Estimates for ideal, clean interfaces

surrogate r2SCAN+rVV10 gives a C2/m NbTe₂(201̄)/P4/mmm CoPt(001) stack a work of separation W_sep of 1.67 J m⁻².
surrogate r2SCAN+rVV10 predicts that a P6₃mc AlN(101̄0)/P4̄m2 Ga₂AsP(100) [zincblende (110)] stack has a work of separation W_sep of 1.24 J m⁻².
surrogate r2SCAN+rVV10 gives a Pm3̄m TmTl(111)/R3̄m Bi₂GeTe₄(0001) stack (remark: this method failed a lab check: work of separation) a work of separation W_sep of 1.82 J m⁻².
surrogate r2SCAN+rVV10 predicts that a P6/mmm YB₂(112̄0)/P4/mmm NbRu(111) stack has a work of separation W_sep of 3.95 J m⁻².
surrogate r2SCAN+rVV10 predicts that a Fm3̄m NaCl(100)/P6₃/mmc Al₅C₃N(0001) stack has a work of separation W_sep of 0.33 J m⁻².
surrogate r2SCAN+rVV10 predicts that an Im3̄m W(110)/Pnma BaCu₂S₂(100) stack (remark: this method failed a lab check: work of separation) has a work of separation W_sep of 2.83 J m⁻².
surrogate r2SCAN+rVV10 gives a Ca(001) coating on K2NiF4-type Sr₂TiO₄(001) (remark: this method failed a lab check: a work of adhesion's change between two substrates) a work of separation W_sep of 0.76 J m⁻².
surrogate r2SCAN+rVV10 gives R-3m Y2C(0001) on P63/mmc Zn(0001) a work of separation W_sep of 2.21 J m⁻².